A fitted model's guesses for possibly hypothetical materials (not simulated directly).

[ML-HSE06] CsCo(NH2)4 (P212121): electronic permittivity = 2.87
[ML-r2SCAN+rVV10] In3Ga2Bi4 (C2/m): formation energy = 0.08 eV per atom
[ML-r2SCAN+U on a learned potential's paths] C17H18N2O2 (P1), migration of the H vacancy, ion charge: 3, path: the easiest: migration barrier = 0.68 eV
[ML-r2SCAN] La2Ti2O5Se2 (I4/mmm), at 300 K: isotopically pure lattice thermal conductivity = 5.3 W/(m K)